Estimated by a model fitted to DFT

1. ZnS(111)A [F-43m] on C(110) [Fd-3m]: ML-r2SCAN+rVV10 work of separation 1.56 J/m²
2. Mo2N(100) [I41/amd] on Ni3B(010) [Pnma]: ML-r2SCAN+rVV10 work of separation 4.18 J/m²
3. VC(001)/Nb(110) interface: ML-r2SCAN+rVV10 (remark: this method has passed no lab check, and failed one on pairs that react) work of separation 4.19 J/m²
4. TbMg(100) [Pm-3m] on Cs(100) [Im-3m]: ML-r2SCAN+rVV10 work of separation 0.6 J/m²
5. TiSi(210) [Pnma] on CdAs2O6(10-10) [P-31m]: ML-r2SCAN+rVV10 (remark: this method failed a lab check: work of separation) work of separation 3.19 J/m²
6. CdS(10-10) [P63mc] on ThO2(111) [Fm-3m]: ML-r2SCAN+rVV10 work of separation 0.93 J/m²
7. P42/mnm RuO2(100) on P-3m1 CaMg2Sb2(0001): ML-r2SCAN+rVV10 (remark: this method failed a lab check: work of separation) work of separation 1.69 J/m²
8. Y3Ge5(001) [Fdd2] on Zn(0001) [P63/mmc]: ML-r2SCAN+rVV10 work of separation 1.31 J/m²
9. Fd-3m Bi2Sn2O7(110) on Pm-3m CsBr(110): ML-r2SCAN+rVV10 work of separation 0.36 J/m²
10. Ti(0001) [P63/mmc] on InAs(100) [F-43m]: ML-r2SCAN+rVV10 (remark: this method failed a lab check: work of separation) work of separation 2.87 J/m²
11. SrNbO3(010) [Pnma] on Ta2C(01-11) [P-3m1]: ML-r2SCAN+rVV10 work of separation 3.03 J/m²
12. In(001) [I4/mmm] on Hf5Ge3(0001) [P63/mcm]: ML-r2SCAN+rVV10 work of separation 2.39 J/m²
13. Cu2GeTe3(121) [Imm2] on SrBi2O4(100) [C2/m]: ML-r2SCAN+rVV10 (remark: this method failed a lab check: work of separation) work of separation 0.26 J/m²
14. P63/mmc Co(0001) on P-3m1 La2O2Se(0001): ML-r2SCAN+rVV10 (remark: this method failed a lab check: work of separation) work of separation 1.06 J/m²
15. R-3c GaF3(01-12) on P42/mnm MgSb2O6(101): ML-r2SCAN+rVV10 work of separation 1.16 J/m²
16. BaF2(111)/Ir(001) interface: ML-r2SCAN+rVV10 (remark: this method failed a lab check: a work of adhesion's change between two substrates) work of separation 0.69 J/m²
17. Zr3Si(110) [P42/n] on CaHBr(001) [P4/nmm]: ML-r2SCAN+rVV10 (remark: this method failed a lab check: work of separation) work of separation 0.57 J/m²
18. Fd-3m YIr2(111) on Ibam SiS2(100): ML-r2SCAN+rVV10 (remark: this method failed a lab check: work of separation) work of separation 1.6 J/m²
19. LaBi(100) [Fm-3m] on SrZnF4(001) [I41/a]: ML-r2SCAN+rVV10 (remark: this method failed a lab check: work of separation) work of separation 0.86 J/m²
20. P-421c Pd4S(110) on R-3m RbLaS2(0001): ML-r2SCAN+rVV10 (remark: this method failed a lab check: work of separation) work of separation 0.47 J/m²
21. Co2Al9(001) [P21/c] on Ni(111) [Fm-3m]: ML-r2SCAN+rVV10 work of separation 4.15 J/m²
22. MgB4(001) [Pnma] on BaHCl(001) [P4/nmm]: ML-r2SCAN+rVV10 work of separation 0.62 J/m²
23. Nb3Sn(110) [Pm-3n] on Zr3AlN(010) [Cmcm]: ML-r2SCAN+rVV10 work of separation 4.28 J/m²
24. TiRu(110) [Pm-3m] on Sc3InN(111) [Pm-3m]: ML-r2SCAN+rVV10 work of separation 3.7 J/m²